Calculated results with some random noise added

According to approximate r²SCAN, In_i diffusion in zinc-blende ZnTe [#216] (q=+3) (remark: In r2SCAN a form with the displaced host atom further from the guest, or the host further rearranged, lies up to 0.9 eV below the lowest compact form) has a migration barrier (in all three dimensions) of 0.68 eV.